La2TiSiAs3Pt3 in P-4m2 was studied in ML-r2SCAN, where its predicted band gap equals 0.0 eV. (NH4)2RuCl6 in Fm-3m was studied in ML-HSE06, where its predicted band gap equals 1.8 eV.